crystal	space group	method	zero-point energy [meV per atom]
Ag2SeF6	C2/m	ML-r2SCAN	38.3
Sr5Gd10Mn3Co2O25	#194	ML-r2SCAN	51.4
Cs3Y2(NH2)9	#167	ML-r2SCAN	190
LaPtF7	#14	ML-r2SCAN	51.5
Sn2Bi2Te5	Cm	ML-r2SCAN+rVV10	15.0
NaLuCl4	Pbcn	ML-r2SCAN+rVV10	28.5
GePdO4	I41/amd	ML-r2SCAN	78
TbCS	#62	ML-r2SCAN	60.5
Sr9HgI18	Immm	ML-r2SCAN+rVV10	14.1
PbInTe2	#4	ML-r2SCAN+rVV10	15.0
Ni13Ge3	#221	ML-r2SCAN	37.0
Sc2Co8Ni11Ir2Ru	#164	ML-r2SCAN	36.1
TmIn2	Imma	ML-r2SCAN	18.2
CoAl2Si	#19	ML-r2SCAN	50.8
CsCuZrTe3	#63	ML-r2SCAN+rVV10	19.1
Sr2Mg5U5H20Pt3	#146	ML-r2SCAN	116
Fe21Cu8Ni3	P-3	ML-r2SCAN	36.3
Be5Zn5Te6Se4	#160	ML-r2SCAN+rVV10	39.7
CeB4O6(OH)2Br	Cc	ML-r2SCAN+U	138
Nd3MoO6(BO3)	#173	ML-r2SCAN	74.6
SrLaY10Sc6In6	#122	ML-r2SCAN	22.0
Pb2(AgO3)Br	P321	ML-r2SCAN	39.1
GeSeS	#63	ML-r2SCAN	35.7
NpSc2U2Sn2O12	#5	ML-r2SCAN+U	57.3